crystal	symmetry	method	result
La2Cd3Fe3Mo2	P63/mmc	ML-r²SCAN	plasma energy ħω_p 2.18 eV
Fe2Ge2Pd3Pt10I2	I-4m2	ML-r²SCAN	plasma energy ħω_p 2.82 eV
Th12Sn4S3N9	C2	ML-r²SCAN	intraband plasma energy at the r2SCAN level 1.95 eV
Ag5LaZn6	Cmmm	ML-r²SCAN	plasma energy ħω_p 5.01 eV